Estimated by a model fitted to DFT

| compound | theory | remark | work of separation [J/m²] |
|---|---|---|---|
| Hf(10-10)/TaB(010) | surrogate r2SCAN+rVV10 | - | 5.28 |
| Pnma GeSe(100) on P2/c MgWO4(010) | surrogate r2SCAN+rVV10 | - | 0.32 |
| Mo<sub>2</sub>B(101)/Gd<sub>3</sub>NbO<sub>7</sub>(100) | surrogate r2SCAN+rVV10 | this method failed a lab check: work of separation | 1.96 |
| Zr<sub>3</sub>AlN(010)/PtGe<sub>2</sub>(101) | surrogate r2SCAN+rVV10 | - | 3.87 |
| V(111)/Mo<sub>3</sub>Ga(100) | surrogate r2SCAN+rVV10 | - | 5.55 |
| Nb(100)/cubic CdS(110) | surrogate r2SCAN+rVV10 | this method failed a lab check: work of separation | 2.33 |
| SnO(001)/perovskite CaSnO<sub>3</sub>(001) | surrogate r2SCAN+rVV10 | - | 0.58 |
| Co<sub>2</sub>MnSi(111)/ZrGe(001) | surrogate r2SCAN+rVV10 | - | 4.08 |
| Ca(111)/Al<sub>2</sub>O<sub>3</sub>(0001) (corundum type) | surrogate r2SCAN+rVV10 | this method failed a lab check: a work of adhesion's change between two substrates | 1.65 |
| P4/nmm ZrS(001) on P63/mcm Ti5Si3(10-10) | surrogate r2SCAN+rVV10 | - | 2.42 |
| AlB<sub>2</sub>(10-12)/Ag(110) | surrogate r2SCAN+rVV10 | - | 1.98 |
| NbSi<sub>2</sub>(10-10)/Ni<sub>3</sub>C(01-12) | surrogate r2SCAN+rVV10 | - | 4.53 |
| Fe<sub>4</sub>N(111)/Sr<sub>2</sub>Ge(100) | surrogate r2SCAN+rVV10 | this method failed a lab check: work of separation | 1.25 |
| PdHg(110)/YCuS<sub>2</sub>(001) | surrogate r2SCAN+rVV10 | this method failed a lab check: work of separation | 0.82 |
| InN(0001)A/Ge<sub>2</sub>As<sub>2</sub>Te<sub>5</sub>(0001) | surrogate r2SCAN+rVV10 | - | 1.1 |
| Pnma PdSi(011) on P63/mmc PtSb(10-10) | surrogate r2SCAN+rVV10 | - | 1.93 |
| Ta<sub>3</sub>B<sub>2</sub>(100)/AlN(10-10) | surrogate r2SCAN+rVV10 | this method failed a lab check: work of separation | 2.51 |
| Y(0001) on Ti5Si3(10−10) (Mn5Si3 structure) | surrogate r2SCAN+rVV10 | this method has passed no lab check, and failed one on pairs that react | 3.05 |
| Pm-3m ZrRh3(111) on Imm2 Cu2SnTe3(121) | surrogate r2SCAN+rVV10 | - | 2.67 |
| RuAl(110) on YAlO3(010) (orthorhombic perovskite structure) | surrogate r2SCAN+rVV10 | this method failed a lab check: a work of adhesion's change between two substrates | 2.36 |
| Zr<sub>3</sub>Te(110)/LaCu<sub>2</sub>(10-11) | surrogate r2SCAN+rVV10 | - | 2.81 |
| Ni<sub>3</sub>Si(100)/Bi<sub>2</sub>TeO<sub>6</sub>(010) | surrogate r2SCAN+rVV10 | this method failed a lab check: work of separation | 2.58 |
| cubic ZnS(111)B/ScN(100) | surrogate r2SCAN+rVV10 | - | 0.92 |
| Ru(0001)/fluorite-type NiSi<sub>2</sub>(111) | surrogate r2SCAN+rVV10 | this method has passed no lab check, and failed one on pairs that react | 4.4 |